These calculated values have been blurred a little, so none is exact

formula & case & method & remark & pair binding energy (neutral defects, positive means attraction) [eV] \\
\hline
monoclinic HfO2 & Sr_Hf-Nb_Hf & approximate hybrid DFT (HSE06) & the host may rearrange around Sr_Hf(0) & 2.84 \\